In place of calculations or measurements, all entries below give a machine-learned model's estimate of what the named method would yield. Some random noise has been added.

The estimated r2SCAN+rVV10 functional places the relaxed interfacial work of separation for the Sb(0001)/wurtzite-type AlN(11-20) junction incorporating 3.7 atoms/nm² of H (remark: this method failed its lab check) at 0.37 J/m2.
Result for the Pt(001)/InTaO4(010) (wolframite structure) stack with N at 2.0 atoms per nm² between the layers (remark: this method failed a lab check: a work of adhesion's change between two substrates), estimated r2SCAN+rVV10 level, relaxed work of adhesion: 0.95 J/m2.
In estimated r2SCAN+rVV10, the relaxed separation work (lower of the values for leaving the impurity on the film or on the substrate) associated with a layer of Tl(0001) on a substrate of lithium niobate-type LiTaO3(10-10) with 12.1 Cl atoms per square nanometre sandwiched between them (remark: this method failed a lab check: a work of adhesion's change between two substrates) is about 0.45 J/m².
When Ca(001) in contact with ReB2(11-20) (rhenium diboride structure) across an interface containing 0.50 ML of H (remark: this method has passed no lab check, and failed one on pairs that react) is treated with estimated r2SCAN+rVV10, the work of separation (relaxed separated slabs minus the joined interface, per unit area, with the impurity on its preferred side) is 3.1 J/m2.
Density functional theory with estimated r2SCAN+rVV10 puts the work of adhesion (energy per area to part the interface into relaxed surfaces, leaving the impurity where the energy is lower) for In(101) deposited over 9.0 atoms/nm² of O on X1 oxyorthosilicate-type La2SiO5(-101) (remark: this method failed a lab check: a work of adhesion's change between two substrates) at 0.8 J/m².
Within the estimated r2SCAN+rVV10 approximation, the relaxed separation work for Co2Si-type Ni2Si(210) covered first with 12.9 atoms of H per square nanometre and then with CuAu(101) (remark: this method has passed no lab check, and failed one on pairs that react) takes the value about 1.4 J/m2.
System: a film of Cu(111) on BaO-ended BaZrO3(001) (cubic perovskite structure) with 2.8e14 Mn atoms per square centimetre at the interface (remark: not checked against measurements); functional: estimated r2SCAN; relaxed work of separation: about 1.37 J/m².
According to estimated r2SCAN+rVV10, the work of separation after relaxation for Sr-ended SrHfO3(010) (orthorhombic perovskite structure) coated with Mo(110), with 6.0e14 C atoms per square centimetre at the boundary (remark: this method failed a lab check: a work of adhesion's change between two substrates) equals about 0.7 J/m².
The estimated r2SCAN data give the work of separation (relaxed, with the impurity staying on whichever surface gives the lower energy) for an overlayer of CuPd(110) on WO2(100) (tugarinovite structure) with F at 0.33 monolayer coverage at the buried interface (remark: not checked against measurements) as 0.0 J/m².
According to estimated r2SCAN+rVV10, the interfacial work of separation (both surfaces relaxed, impurity retained by the one that binds it more strongly) for Nb(110) on Ta-ended TaN(0001) (tungsten carbide structure) with an amount of C equivalent to 0.38 ML trapped beneath the film (remark: this method has passed no lab check, and failed one on pairs that react) equals 5.93 J/m2.
For the Cu(111)/TeO2(101) (paratellurite structure) stack with 0.69 ML of B between the layers (remark: this method failed a lab check: a work of adhesion's change between two substrates), the estimated r2SCAN+rVV10 work of separation (relaxed, with the impurity staying on whichever surface gives the lower energy) is 1.8 J/m².
We report the estimated r2SCAN interfacial work of separation (both surfaces relaxed, impurity retained by the one that binds it more strongly) for a film of Sb(0001) on Si-ended W5Si3-type W5Si3(110) with O at an areal density of 12.0 nm^-2 at the interface (remark: not checked against measurements) as about 0.14 J/m2.
With exchange and correlation described by estimated r2SCAN+rVV10, the relaxed separation energy per unit area for ζ-Fe2N-type V2C(111) coated with Cu(001), with 0.29 ML of F at the boundary (remark: this method has passed no lab check, and failed one on pairs that react) is 1.60 J/m2.
Note that the estimated r2SCAN separation energy per unit area (after relaxation, impurity kept on the side that minimizes the energy) for a layer of Cu(111) on a substrate of molybdenum disilicide-type WSi2(001) with N impurities at 6.1e14 cm⁻² sandwiched between them (remark: not checked against measurements) is 2.18 J/m².
Based on estimated r2SCAN+rVV10, the relaxed work of adhesion for the Sr(111)/Ta-ended Ta2N(10-11) (ε-Fe2N structure) boundary decorated with 2.8 atoms of S per square nanometre (remark: this method has passed no lab check, and failed one on pairs that react) is estimated at 2.17 J/m².
What does estimated r2SCAN+rVV10 give for the work of separation after relaxation of the In(101)/MgF2(110) (rutile structure) boundary decorated with 0.55 ML of C (remark: this method failed a lab check: a work of adhesion's change between two substrates)? about 0.5 J/m².
If you need the relaxed work of separation for the Cu(111)-on-corundum-type In2O3(0001) interface carrying a sheet density of 1.3e15 F atoms per cm² (remark: not checked against measurements), estimated r2SCAN gives about 0.60 J/m2.
